Approximate values from a learned model for possibly hypothetical materials

AgMg(110) on SrHfO3(001) (orthorhombic perovskite structure); ML-r2SCAN+rVV10 (remark: this method failed a lab check); reversible work per unit area to separate the interface into two free surfaces: 1.22 J m-2
Zn(0001)–zinc blende-type SiC(110) interface; ML-r2SCAN+rVV10 (remark: this method failed a lab check); reversible work per unit area to separate the interface into two free surfaces: 1.82 J m-2
Ba(110)–B-terminated Mo2B(001) interface; ML-r2SCAN+rVV10 (remark: this method failed a lab check); reversible work per unit area to separate the interface into two free surfaces: 2.09 J m-2
Pb(111)–V2C(111) interface; ML-r2SCAN+rVV10 (remark: this method failed a lab check); reversible work per unit area to separate the interface into two free surfaces: 2.02 J m-2
CuPd(110) on SnO2(100) (rutile structure); ML-r2SCAN+rVV10 (remark: this method failed a lab check); reversible work per unit area to separate the interface into two free surfaces: 1.37 J m-2
Pt(111)–ZnO(11−20) interface; ML-r2SCAN+rVV10 (remark: this method failed a lab check); reversible work per unit area to separate the interface into two free surfaces: 1.52 J m-2
Os(0001)–diamond-type C(001) interface; ML-r2SCAN+rVV10 (remark: this method failed a lab check); reversible work per unit area to separate the interface into two free surfaces: 4.15 J m-2
Al(111)–LaInO3(001) interface; ML-r2SCAN+rVV10 (remark: this method failed a lab check); reversible work per unit area to separate the interface into two free surfaces: 1.81 J m-2